Calculated results with some random noise added

[approximate HSE06] bixbyite In2O3, nearest-neighbor pair of F on the O site and C replacing an O atom: binding energy for C_O(+2) + F_O(+1) + 2 e⁻ → C_O–F_O(+1) = -0.21 eV
[approximate HSE06] Si-I, single N atom replacing Si in the first coordination shell of an interstitial F atom: binding energy for all-neutral constituents = 2.71 eV
[approximate HSE06] β-Ga2O3 (C2/m), nearest-neighbour configuration of a single Al atom replacing Ga and one N atom in place of a host O atom: neutral-state association energy = 0.02 eV
[approximate HSE06] polar orthorhombic HfO2 (Pca21), C on O's site next to interstitial H (remark: C_O–H_i(+5) may not be converged; the host may rearrange around C_O(+4)): charge-conserving binding energy for C_O(+4) + H_i(+1) → C_O–H_i(+5) = -0.37 eV
[approximate HSE06] 4H-SiC, C atom at an interstitial site beside a S atom occupying a C site (remark: S_C–C_i(+2) is lower with its parts further apart): stabilization energy of the pair in S_C(+2) + C_i(0) → S_C–C_i(+2) = -0.99 eV
[approximate HSE06] wurtzite AlN (P63mc), C on N's site next to Si on Al's site: binding energy, neutral complex from neutral partners = 4.86 eV
[approximate HSE06] α-Al2O3, one N atom in place of a host O atom and substitutional C on the Al site on neighbouring sites (remark: C_Al–N_O(-6) can rearrange into a lower defect; C_Al–N_O(-6) has rearranged away from the named sites; some electrons of C_Al–N_O(-6) may be the host's own; C_Al–N_O(-6) may not be converged; the host may rearrange around C_Al–N_O(-6); the host may rearrange around C_Al(-3)): stabilization energy of the pair in C_Al(-3) + N_O(-1) + 2 e⁻ → C_Al–N_O(-6) = 0.07 eV
[approximate HSE06] crystalline InGaZnO4, with Ga and Zn ordered in rows, O vacancy next to a single Sn atom replacing Ga: pair binding energy for a Fermi level at mid-gap = -1 eV
[approximate HSE06] ZB GaAs, Ga on As's site next to Zn on Ga's site: Fermi-level-dependent binding energy at the valence band's top = 0.67 eV
[approximate HSE06] monoclinic ZrO2 (P21/c), nearest-neighbor pair of N in place of one O atom and substitutional Ca on the Zr sublattice (remark: the host may rearrange around Ca_Zr–N_O(0)): fixed-charge binding energy for Ca_Zr(-2) + N_O(+2) → Ca_Zr–N_O(0) = 1.44 eV
[approximate HSE06] wurtzite GaN (P63mc), B_Ga-N_i pair: binding energy (positive if they attract) (B_Ga(+1) + N_i(+2) → B_Ga–N_i(+3)) = 1.84 eV